compound & space group & system & method & remark & result \\
\hline
Rb2AgPS4 & Fddd & S vacancy, in the growth that favours it most & ML-r2SCAN+rVV10 with HSE06 band edges & further charges may be stable & formation energy with Fermi level in mid gap 1.3 eV \\
Bi6TeO12 & R-3 & Pb on Bi's site, in the growth that favours it most & ML-r2SCAN+rVV10 with HSE06 band edges & further charges may be stable & formation energy with Fermi level in mid gap 0.2 eV \\
cubic BaSr$_{3}$F$_{8}$ & Pm-3m & O$_\text{F}$, growth conditions giving the lowest defect formation energy & ML-r2SCAN with HSE06 band edges & further charges may be stable & formation energy with Fermi level in mid gap 1.3 eV \\
monoclinic La$_{2}$Si$_{2}$O$_{7}$ (lanthanum disilicate) & C2/m & H$_\text{i}$, growth conditions giving the lowest defect formation energy & ML-r2SCAN with HSE06 band edges & further charges may be stable & formation energy with Fermi level in mid gap 1.0 eV \\
Cu2MgSiSe3S & Cm & La on Se's site & an ML model of the study of a defect (r2SCAN, against HSE06's band edges) & further charges may be stable & defect's formation energy in mid-gap, under the growth that favours it 4.1 eV \\
triclinic SrMgAs$_{2}$O$_{7}$ & P-1 & Sr$_\text{Mg}$, growth conditions giving the lowest defect formation energy & ML-r2SCAN with HSE06 band edges & further charges may be stable & formation energy with Fermi level in mid gap 1.3 eV \\
orthorhombic Al$_{2}$Te$_{3}$ (aluminum telluride) & Pbcn & V$_\text{Te}$, growth conditions giving the lowest defect formation energy & ML-r2SCAN with HSE06 band edges & further charges may be stable & formation energy with Fermi level in mid gap 1.9 eV \\
YBiO3 & Pnma & Pb on Bi's site, in the growth that favours it most & ML-r2SCAN with HSE06 band edges & further charges may be stable & formation energy with Fermi level in mid gap -0.4 eV \\